Rough figures, taken from calculations and perturbed at random

With approximate HSE06, we obtain for the Ge_Si-Te_Si pair in diamond cubic Si in Fd-3m a binding energy (positive if they attract) (Ge_Si(0) + Te_Si(+1) → Ge_Si–Te_Si(+1)) of 0.45 eV.

Calculations on the H_i defect immediately neighbouring one Sr atom in place of a host Zr atom in monoclinic ZrO2 in P21/c with approximate HSE06 yield a Fermi-level-dependent binding energy at the conduction band's bottom of -0.02 eV.

Calculations on N occupying one Te site with P occupying one Te site as its nearest neighbour in zinc-blende ZnTe with approximate HSE06 (remark: the host may rearrange around N_Te–P_Te(+2)) yield a +2/-2 level relative to the VBM of 0.12 eV.

Calculations on the Si_As-Si_As pair in zinc-blende GaAs in F-43m with approximate HSE06 yield a binding energy for Si_As(-1) + Si_As(-1) + 2 h⁺ → Si_As–Si_As(0) of 0.34 eV.

Calculations on O on N's site next to Si on Al's site in wurtzite AlN with approximate HSE06 yield a thermodynamic 0/-1 level above the valence band of 5.52 eV.

With approximate HSE06, we obtain for the nearest-neighbour configuration of Be at an interstitial site and the Mn-on-Ga substitution in wurtzite GaN a complex binding energy with E_F at the conduction band's bottom of 1.13 eV.

Calculations on the nearest-neighbour pair of Al occupying one Ge site and the Ge vacancy in Ge-I with approximate HSE06 (remark: Al_Ge–v_Ge(-2) may not be converged) yield a (-2/-3) level measured from the valence band maximum of 0.23 eV.

With approximate HSE06, we obtain for the first-neighbour pair formed by substitutional Al on the C site and substitutional Al on the C site in diamond a pair binding energy at total charge -2 of -3.33 eV.

Calculations on S occupying one O site adjacent to the Ge_Si substitutional defect in quartz (SiO2) in P3221 with approximate HSE06 (remark: Ge_Si–S_O(+3) may not be converged; the host may rearrange around Ge_Si–S_O(+3); S_O(+2) may not be converged; the host may rearrange around S_O(+2)) yield a pair binding energy (Ge_Si(0) + S_O(+2) + h⁺ → Ge_Si–S_O(+3)) of 1.5 eV.

Calculations on substitutional Al on the Hf sublattice paired with a N_O substitution in monoclinic HfO2 with approximate HSE06 yield a neutral binding energy of 2.04 eV.

With approximate HSE06, we obtain for C on N's site next to S on N's site in cubic BN a binding energy with the Fermi level at the conduction band's bottom of 0.74 eV.

Calculations on a nearest-neighbor pair of a missing oxygen atom and nitrogen at an oxygen site in bixbyite Y2O3 with approximate HSE06 yield an energy gain upon N_O(-1) + v_O(+1) → N_O–v_O(0) of 0.75 eV.

Calculations on a complex of substitutional B on the Si sublattice and a Ge_Si substitution in β-Si3N4 with approximate HSE06 yield a binding energy associated with B_Si(-1) + Ge_Si(0) → B_Si–Ge_Si(-1) of 0.34 eV.

Calculations on substitutional W on the Hf sublattice beside a N_O substitution in HfZrO4 in Pc (an ordered alloy) with approximate HSE06 (remark: N_O–W_Hf(+5) may not be converged; a level of N_O–W_Hf may be missing) yield an energy of the +5/+3 transition below the conduction band bottom of 4.11 eV.

With approximate HSE06, we obtain for the V_O-H_i pair in sinoite (Si2N2O) a transition level below conduction band (-1/-2) of -0.12 eV.

With approximate r2SCAN, we obtain for Zr hopping via vacancies in TiSi2 in Fddd (C54, on Ti's site, paired with a vacancy of Ti) a kinetic barrier to long-range diffusion (in all three dimensions) of 4.17 eV.

Calculations on C at an O site paired with a Ga_In substitution in bixbyite In2O3 in Ia-3 with approximate HSE06 yield a neutral binding energy of 1.04 eV.

Calculations on Be on Ga's site next to interstitial H in zinc-blende GaSb with approximate HSE06 (remark: at or just beyond a band edge in HSE06) yield a transition level above valence band (0/-2) of 0.81 eV.

Calculations on F on O moving with a neighbouring V_O, q = +3 in SrTiO3 (tetragonal) with approximate r2SCAN (remark: The guest and the vacancy have formal charges of one sign, so they may repel, and be kept together only by the definition) yield a migration barrier (in all three dimensions) of 0.21 eV.

With approximate HSE06, we obtain for silicon in place of one aluminum atom paired with a silicon atom occupying an aluminum site in zinc-blende AlAs a binding energy (positive if they attract) (Fermi level at the conduction band's bottom) of 0.56 eV.

Calculations on a vacancy on the Se site beside a Mo atom occupying a W site in 2H-WSe2 with approximate HSE06 yield a pair binding energy for a Fermi level at the valence band's top of 0.16 eV.

With approximate r2SCAN, we obtain for Ge in interstitial configuration in the +4 charge state in ZrSiO4 in I41/amd (zircon-type) (remark: r2SCAN's barrier changed by +0.51 eV from the smaller supercell to the larger, so it may not be converged in the cell's size) a kinetic barrier to long-range diffusion (along [0 0 1]) of 0.68 eV.

With approximate HSE06, we obtain for Ca on La's site next to a vacancy of O in rhombohedral LaAlO3 in R-3c a position of the +1/0 level above the VBM of 3.63 eV.

With approximate HSE06, we obtain for fluorine substituting for oxygen beside an aluminum atom occupying a zinc site in InGaZnO4 in P2/m (an ordered alloy) a fixed-charge binding energy for Al_Zn(+1) + F_O(+1) → Al_Zn–F_O(+2) of -0.79 eV.

With approximate r2SCAN, we obtain for mobile interstitial P in charge state +5 in TiO2 in P42/mnm (rutile) (remark: In r2SCAN a form with the displaced host atom further from the guest, or the host further rearranged, lies up to 0.5 eV below the lowest compact form) a migration barrier (along [0 0 1]) of 0.41 eV.

Calculations on a complex of a Ca vacancy and a H atom at an interstitial site in fluorite CaF2 with approximate HSE06 (remark: v_Ca–H_i(-3) may not be converged) yield a transition level above valence band (-1/-3) of 7.21 eV.

Calculations on F on O's site next to N on O's site in rock-salt MgO with approximate HSE06 yield a stabilization energy of the pair in F_O(+1) + N_O(-1) → F_O–N_O(0) of 0.68 eV.

Calculations on Mo on Ta moving with a neighbouring V_Ta in TaN (WC-type) with approximate r2SCAN yield a migration barrier (within the (0 0 1) plane) of 3.35 eV.

With approximate HSE06, we obtain for nitrogen replacing an oxygen atom in α-Al2O3 a transition level above valence band (+1/0) of 1.52 eV.

Calculations on the 1NN complex of the O vacancy with a vacancy left by a missing Cu atom in Cu2O in Pn-3m with approximate HSE06 yield a binding energy of the complex formed via v_Cu(-1) + v_O(0) → v_Cu–v_O(-1) of -0.18 eV.

With approximate HSE06, we obtain for Sn on Ga's site next to a vacancy of O in beta-Ga2O3 in C2/m (remark: Sn_Ga–v_O(+3) has rearranged away from the named sites) a transition level above valence band (+3/+1) of 2.42 eV.

With approximate HSE06, we obtain for a single Ga vacancy and Te on the P sublattice side by side in 3C-GaP (remark: v_Ga can rearrange into a lower defect) an energy lowering upon pairing, Te_P(+1) + v_Ga(-3) → Te_P–v_Ga(-2) of 1.89 eV.